Estimated by a model fitted to DFT

[ML-predicted r2SCAN+rVV10] Ta3AlC2(0001)/TiSe2(0001) interface: work of separation = 2.2 J/m²